crystal & method & remark & work of separation [J/m²] \\
\hline
NbSb$_2$(20$\bar{1}$) (C2/m)/HoHg(111) (Pm$\bar{3}$m) & ML-r²SCAN+rVV10 & this method failed a lab check & 2.25 \\
Hf$_2$S(0001) (P6$_3$/mmc)/PbTe(100) (Fm$\bar{3}$m) & ML-r²SCAN+rVV10 & this method failed a lab check & 2.50 \\
MnBi(10$\bar{1}$0) (P6$_3$/mmc)/MgAu(100) (Pm$\bar{3}$m) & ML-r²SCAN+rVV10 & this method failed a lab check & 1.52 \\
Ca$_2$ZnN$_2$(001) (I4/mmm)/ZrO$_2$(111) (Fm$\bar{3}$m) & ML-r²SCAN+rVV10 & this method failed a lab check & 0.71 \\
K$_2$HgO$_2$(001) (I4/mmm)/Ta$_3$N$_5$(001) (Cmcm) & ML-r²SCAN+rVV10 & this method failed a lab check & 1.29 \\
Hf$_3$Ge(100) (P4$_2$/n)/Ge(100) (Fd$\bar{3}$m) & ML-r²SCAN+rVV10 & this method failed a lab check & 3.14 \\
Li$_2$ZrF$_6$(10$\bar{1}$0) (P$\bar{3}$1m)/YPd$_3$(100) (Pm$\bar{3}$m) & ML-r²SCAN+rVV10 & this method failed a lab check & 0.88 \\
Ga$_2$O$_3$(0001) (R$\bar{3}$c)/Ca$_4$P$_2$O(001) (I4/mmm) & ML-r²SCAN+rVV10 & this method failed a lab check & 1.95 \\
PrSF(001) (P4/nmm)/InSe(0001) (P$\bar{6}$m2) & ML-r²SCAN+rVV10 & this method failed a lab check & 0.26 \\
Pm-3m RuAl(110) on Pm-3m LaCd(111) & ML-r²SCAN+rVV10 & this method failed a lab check & 2.82 \\
Tm$_2$O$_2$S(0001) (P$\bar{3}$m1)/CaGeN$_2$(001) (I$\bar{4}$2d) & ML-r²SCAN+rVV10 & this method failed a lab check & 1.67 \\
C2/m Al2O3(100) on P-4m2 InGaAs2(001) [zincblende (100)] & ML-r²SCAN+rVV10 & this method failed a lab check & 0.47 \\